Machine-learned estimates follow: all values approximate what the named method would give, and none is a calculation or measurement. Some random noise has been added.

Going by ML-predicted r2SCAN, the interfacial dopant segregation energy for the Fe_i defect at the interface that Si(110) forms with Nb (bcc) (remark: an idealized interface) should be -3.21 eV.
ML-predicted r2SCAN+rVV10 puts the interfacial work of separation (both surfaces relaxed, impurity retained by the one that binds it more strongly) for Pd(001) bonded to baddeleyite-type ZrO2(-111) with B impurities at 1.4e15 cm⁻² in between (remark: this method failed a lab check: a work of adhesion's change between two substrates) at about 1.6 J/m².
Property: segregation energy (dopant energy at the best interface site minus that inside the semiconductor); system: BaGe6 on Si(110) with In on a host lattice site at the interface (remark: an idealized interface); ML-predicted r2SCAN value: -1.7 eV.
For reference, the ML-predicted r2SCAN+rVV10 work of separation for CaF2(111) (fluorite structure) covered first with N at 0.75 monolayer coverage and then with Cr(110) (remark: this method failed a lab check: a work of adhesion's change between two substrates) is about 0.5 J/m2.
Note on substitutional C on the O site immediately neighbouring the Ag interstitial in θ-Al2O3: binding energy (separated minus paired, all defects neutral) with ML-predicted HSE06 is 3.25 eV.
According to ML-predicted r2SCAN+rVV10, the relaxed work of separation (cost per unit area of detaching the film, with the impurity on the more favourable face) for In(101) bonded to rutile-type MgF2(110) with a sheet density of 1.3e15 S atoms per cm² in between (remark: this method failed a lab check: a work of adhesion's change between two substrates) equals 0.4 J/m2.
